Q: What does ML-r²SCAN+rVV10 give for rhombohedral NiTiO3 (0001)/tetragonal BiOF (001) (remark: this method failed a lab check)?
A: The work of separation W_sep is 0.9 J/m^2.

Q: What does ML-r²SCAN+rVV10 give for hexagonal TaS2 (0001)/cubic ZrO2 (110) (remark: this method failed a lab check)?
A: The work of separation W_sep is 0.6 J/m^2.

Task: estimate the ML-r²SCAN+rVV10 result for cubic GaP (110)/HfO2 (001) (Pbca) (remark: this method failed a lab check).
Answer: work of separation W_sep 1.0 J/m^2

Q: What does ML-r²SCAN+rVV10 give for rhombohedral CaSnF6 (01-12)/rhombohedral CaPdF6 (01-12) (remark: this method failed a lab check)?
A: The work of separation W_sep is 0.8 J/m^2.

Task: estimate the ML-r²SCAN+rVV10 result for cubic YSe (100)/ReO3-type ScF3 (100) (remark: this method failed a lab check).
Answer: work of separation W_sep 0.7 J/m^2

Q: What does ML-r²SCAN+rVV10 give for R-3m Cs2O(0001) on F-43m BN(110) (remark: this method failed a lab check)?
A: The work of separation W_sep is 0.4 J/m^2.

Q: What does ML-r²SCAN+rVV10 give for hexagonal WN (10-10)/orthorhombic Pd3S (001) (remark: this method failed a lab check)?
A: The work of separation W_sep is 1.9 J/m^2.

Q: What does ML-r²SCAN+rVV10 give for tetragonal CsAuCl3 (112)/cubic Si (110) (remark: this method failed a lab check)?
A: The work of separation W_sep is 1.7 J/m^2.

Task: estimate the ML-r²SCAN+rVV10 result for cubic NaBr (110)/NaCl-type LiI (110) (remark: this method failed a lab check).
Answer: work of separation W_sep 0.4 J/m^2

Task: estimate the ML-r²SCAN+rVV10 result for F-43m SiC(100) on Fm-3m NaF(100), fit 2 (remark: this method failed a lab check).
Answer: work of separation W_sep 0.6 J/m^2

Q: What does ML-r²SCAN+rVV10 give for monoclinic ScNbO4 (110)/InSe (0001) (P63/mmc) (remark: this method failed a lab check)?
A: The work of separation W_sep is 0.3 J/m^2.

Task: estimate the ML-r²SCAN+rVV10 result for tetragonal WSi2 (101)/orthorhombic GeSe (100) (remark: this method failed a lab check).
Answer: work of separation W_sep 1.0 J/m^2

Q: What does ML-r²SCAN+rVV10 give for cubic V3Si (100)/cubic RuSe2 (100) (remark: this method failed a lab check)?
A: The work of separation W_sep is 3.1 J/m^2.

Task: estimate the ML-r²SCAN+rVV10 result for hexagonal MoC (10-10)/cubic MgSe (100) (remark: this method failed a lab check).
Answer: work of separation W_sep 0.9 J/m^2

Task: estimate the ML-r²SCAN+rVV10 result for orthorhombic LaRhO3 (001)/tetragonal AgInS2 (101) (remark: this method failed a lab check).
Answer: work of separation W_sep 1.3 J/m^2

Q: What does ML-r²SCAN+rVV10 give for hexagonal Ru (0001)/orthorhombic Sr2PdO3 (001) (remark: this method failed a lab check)?
A: The work of separation W_sep is 1.1 J/m^2.

Task: estimate the ML-r²SCAN+rVV10 result for cubic Ir (111)/cubic LaSe (100) (remark: this method failed a lab check).
Answer: work of separation W_sep 2.8 J/m^2

Q: What does ML-r²SCAN+rVV10 give for tetragonal K2PtCl4 (111)/cubic TiW (110) [bcc (110)] (remark: this method failed a lab check)?
A: The work of separation W_sep is 2.3 J/m^2.

Q: What does ML-r²SCAN+rVV10 give for 3C-Ag (111)/tetragonal ThOS (001) (remark: this method failed a lab check)?
A: The work of separation W_sep is 0.9 J/m^2.

Task: estimate the ML-r²SCAN+rVV10 result for monoclinic ScAl3N4 (010) [wurtzite (11-20)]/ReO3-type ScF3 (100) (remark: this method failed a lab check).
Answer: work of separation W_sep 1.9 J/m^2

Q: What does ML-r²SCAN+rVV10 give for tetragonal Ca3BN3 (110)/hexagonal MoTe2 (0001) (remark: this method failed a lab check)?
A: The work of separation W_sep is 0.5 J/m^2.

Task: estimate the ML-r²SCAN+rVV10 result for P-4m2 Si3Ge(112) [diamond structure (110)] on P21/c MoO2(010) (remark: this method failed a lab check).
Answer: work of separation W_sep 2.1 J/m^2

Task: estimate the ML-r²SCAN+rVV10 result for bct In (101)/triclinic CaGe2O5 (10-1) (remark: this method failed a lab check).
Answer: work of separation W_sep 1.0 J/m^2

Task: estimate the ML-r²SCAN+rVV10 result for I4/m Nb4N5(100) on R-3m Th3N4(0001) (remark: this method failed a lab check).
Answer: work of separation W_sep 1.9 J/m^2